Values estimated by a neural network for possibly hypothetical materials (not calculations).

Compound	Theory	Mass density [g/cm^3]
glassy SiO2–Ta2O5–Al2O3 (71.8 mol% SiO2, 19.2 mol% Ta2O5, 9 mol% Al2O3)	an ML model of a learned potential	3.7